{"compound": "CeP5O14", "space_group": "P1", "method": "ML-HSE06", "optical dielectric constant": 2.47}
{"compound": "HgZn4Te5", "space_group": "P21", "method": "ML-r2SCAN", "electronic dielectric permittivity ε_el (r2SCAN meta-GGA)": 8.5}